A fitted model's guesses for real and hypothetical materials (not calculations)

compound, space group, method, energy separation to the next conduction band [eV]
GaOF, Pbcm, ML-r2SCAN meta-GGA, 3.34
RbTlCdCl6, No. 149, ML-r2SCAN+rVV10, 2.98
BaYAlS4, No. 11, ML-r2SCAN meta-GGA, 0.99
FrK2Au3Bi2, F-43m, ML-r2SCAN+rVV10, 0.59
Rb4Hg3F10, I4/mmm, ML-r2SCAN meta-GGA, 0.77
cadmium iodide (CdI2), No. 164, ML-r2SCAN+rVV10, 1.82
Li5SiP3, No. 9, ML-r2SCAN meta-GGA, 0.38
Co7SbAs8, No. 130, ML-r2SCAN meta-GGA, 0.12
AuBiF6, No. 216, ML-r2SCAN meta-GGA, 2.70
Sm3O3(PO4), No. 12, ML-r2SCAN meta-GGA, 0.55
MgF2, Pbcn, ML-r2SCAN meta-GGA, 2.88
CsK2Cl3, No. 139, ML-r2SCAN+rVV10, 0.71